A fitted model's guesses for known or invented materials:

| compound | space group | case | method | remark | result |
|---|---|---|---|---|---|
| tetragonal GaZr₂N₂ | I4/mmm | - | ML-r2SCAN | - | plasma frequency 4.58 eV |
| monoclinic Al₂Cu₃Au₂ | C2/m | - | ML-r2SCAN | - | plasma frequency 6.72 eV |
| single-layer GaTe on a TiN (100) electrode | - | - | ML-r²SCAN+rVV10 | - | unrelaxed work of separation 0.53 J/m² |
| BaCdMnS3 | Cmcm | - | ML-r2SCAN | without LO-TO splitting | top optical phonon 312 cm⁻¹ |
| interface between V (110) and LaGaO₃ (100) (orthorhombic perovskite type) | - | - | ML-r²SCAN+rVV10 with HSE06 band edges | - | electron barrier 1.27 eV |
| trigonal NaSnSbTe₃ | P3m1 | Sn hopping between interstitial positions, ion charge: 2, path: the easiest | ML-HSE06 on a learned potential's paths | - | migration barrier 0.55 eV |
| tetragonal HfTe₃BiS | P4mm | - | ML-r2SCAN | - | shear modulus 14.2 GPa |
| rhombohedral WS₂ | R3m | point defect Cl_S | ML-HSE06 | further charges may be stable | transition level above valence band (0/-1) 1.51 eV |
| trigonal Pb₂CaTe₃ | P3̄m1 | point defect Mn_Te | ML-HSE06 | further charges may be stable | transition level above valence band (+1/0) 0.45 eV |
| triclinic HfZr₄C₄ | P1̄ | vacancy-mediated C self-diffusion, path: the easiest | ML-r²SCAN on a learned potential's paths | - | migration barrier 3.99 eV |
| La2Mo2O9 | P-1 | La and Mo on each other's sites, charge: 0 | ML-r2SCAN | - | energy to exchange two nearby atoms 4.33 eV |
| cubic LaBi (100) on a rhombohedral KLaTe₂ (0001) substrate | - | - | ML-r²SCAN+rVV10 with HSE06 band edges | this method failed a lab check | electron barrier 1.91 eV |
| cubic Ti₃TaSe₄ | Pm3̄m | (100) facet | an ML model of the study of adsorption in HSE06 (starting from r²SCAN's structures) | - | adsorption energy of H by HSE06 -0.48 eV |
| cubic Cs₂ZrCl₆ (110)/rhombohedral YI₃ (0001) heterointerface | - | - | ML-r²SCAN+rVV10 with HSE06 band edges | - | valence offset (film less substrate) -1.40 eV |
| Nb3Rh on AlGaAs2(001) | - | - | ML-r2SCAN | - | interface energy 0.70 J/m² |
| tetragonal TiV₂Ag | P4₂/mmc | (101) facet | ML-r2SCAN | - | surface energy 1.96 J/m² |